Surrogate-model predictions for real and hypothetical materials:

compound & symmetry & system & functional & remark & result \\
\hline
Mg4IrCuSn2 & P-6m2, No. 187 & - & ML-r2SCAN & - & mean linear thermal expansion at 300 K 15 ppm/K \\
Rb2TiSe3 & Cmcm, No. 63 & neutral Se vacancy defect (v_{Se}), selenium-rich environment & ML-r2SCAN+rVV10 & - & defect formation energy 3.3 eV \\
Li2Si2O5 (102) surface & Pbcn, No. 60 & - & ML-r2SCAN & - & ionization energy 6.4 eV \\
69Al2O3–24In2O3–7Nb2O5 glass (mol%) & - & - & ML-r2SCAN with HSE06's shift & a learned potential made the glass; this method failed a lab check & estimated Tauc gap 4.2 eV \\